Estimated by a model fitted to DFT

Within ML-predicted r2SCAN+rVV10, cubic CoAl(110)/cubic SrN2O6(110) (remark: this method failed a lab check: work of separation) is found to have a work of separation (WoS) of 0.94 J m-2. Within ML-predicted r2SCAN+rVV10, hexagonal ZrB2(11-20)/tetragonal HfSiS(001) is found to have a work of separation (WoS) of 1.36 J m-2.